Machine-learning estimates, not calculations

Within ML-r2SCAN+rVV10, a Fm-3m Rb2O(110)/Fm-3m Li2Se(110) junction is found to have a work of separation per unit area of 0.66 J/m^2. a Pm-3m HfRu(111)/I-42d CuGaS2(103) junction was studied in ML-r2SCAN+rVV10 (remark: this method failed a lab check: work of separation), where its work of separation per unit area equals 2.98 J/m^2. a film of Bi(0001) on Si-terminated RuSi(111) (caesium chloride structure) was studied in ML-r2SCAN+rVV10 (remark: this method has passed no lab check, and failed one on pairs that react), where its interface separation energy equals 0.87 J/m^2. a film of Tl(0001) on NiSi(011) (MnP structure) was studied in ML-r2SCAN+rVV10 (remark: this method has passed no lab check, and failed one on pairs that react), where its interface separation energy equals 1.43 J/m^2. Within ML-r2SCAN+rVV10, a C2/m NbSb2(001)/Fm-3m Ag(111) junction is found to have a work of separation per unit area of 1.99 J/m^2. Within ML-r2SCAN+rVV10, R-3m KYS2(10-11) on Pnma SrCaSi(001) is found to have a work of separation per unit area of 0.69 J/m^2. Within ML-r2SCAN+rVV10, a Cmc21 BaMgF4(010)/P21/c Ca3WO6(10-1) junction is found to have a work of separation per unit area of 0.93 J/m^2. a Pm-3m RuAl(110)/C2/c BiVO4(110) junction was studied in ML-r2SCAN+rVV10 (remark: this method failed a lab check: work of separation), where its work of separation per unit area equals 1.36 J/m^2. Within ML-r2SCAN+rVV10, a Cmcm YBO3(100)/Pnnm RuSb2(110) junction is found to have a work of separation per unit area of 0.76 J/m^2. a Fd-3m PrPt2(100)/Cmc21 Rb2Se3(010) junction was studied in ML-r2SCAN+rVV10 (remark: this method failed a lab check: work of separation), where its work of separation per unit area equals 1.73 J/m^2. P63/m Nb3Se4(10-10) on Fm-3m Co2FeAl(111) was studied in ML-r2SCAN+rVV10, where its work of separation per unit area equals 2.36 J/m^2. a P4/nmm Ta2Se(001)/P-43m Cu3TaTe4(110) junction was studied in ML-r2SCAN+rVV10 (remark: this method failed a lab check: work of separation), where its work of separation per unit area equals 0.36 J/m^2. a film of Os(0001) on ZrSiO4(100) (zircon structure) was studied in ML-r2SCAN+rVV10 (remark: this method failed a lab check: a work of adhesion's change between two substrates), where its interface separation energy equals 0.89 J/m^2. Sc(0001) on Nb-ended Nb2AlC(0001) (211 MAX structure) was studied in ML-r2SCAN+rVV10 (remark: this method has passed no lab check, and failed one on pairs that react), where its interface separation energy equals 4.01 J/m^2. P-3m1 Li2CeP2(0001) on P-3m1 CaCd2Sb2(0001) was studied in ML-r2SCAN+rVV10, where its work of separation per unit area equals 0.65 J/m^2. Within ML-r2SCAN+rVV10, a Pnma LaInO3(100)/Fm-3m Rb2Se(110) junction is found to have a work of separation per unit area of 0.91 J/m^2. Fddd TiSi2(111) on P4/mmm TiAl(101) was studied in ML-r2SCAN+rVV10, where its work of separation per unit area equals 2.95 J/m^2. a Pm-3m HoMg(100)/Pmn21 Cu2MgSiS4(010) junction was studied in ML-r2SCAN+rVV10 (remark: this method failed a lab check: work of separation), where its work of separation per unit area equals 2.04 J/m^2. P4/mbm Mo3B2(110) on P63/mmc La(0001) was studied in ML-r2SCAN+rVV10, where its work of separation per unit area equals 3.4 J/m^2. Within ML-r2SCAN+rVV10, Fd-3m Bi2Ru2O7(111) on R-3m Sb2Te2Se(0001) (remark: this method failed a lab check: work of separation) is found to have a work of separation per unit area of 0.52 J/m^2. Within ML-r2SCAN+rVV10, an Im-3m Cr(111)/Fm-3m ScSb(100) junction is found to have a work of separation per unit area of 2.06 J/m^2. Within ML-r2SCAN+rVV10, a P63/mmc PdTe(10-10)/Pnma LaScO3(001) junction (remark: this method failed a lab check: work of separation) is found to have a work of separation per unit area of 0.76 J/m^2. a Pm-3m BaMoO3(111)/Pm-3m NdB6(111) junction was studied in ML-r2SCAN+rVV10, where its work of separation per unit area equals 2.76 J/m^2. an I4/mmm Gd2BiO2(001)/Pm-3m KMgH3(100) junction was studied in ML-r2SCAN+rVV10 (remark: this method failed a lab check: work of separation), where its work of separation per unit area equals 0.97 J/m^2.